Mg2V2O7 (magnesium pyrovanadate) in Fd-3m, Mg_i diffusion, ion charge: 2, path: the easiest by ML-r2SCAN on a learned potential's paths → E_m 0.60 eV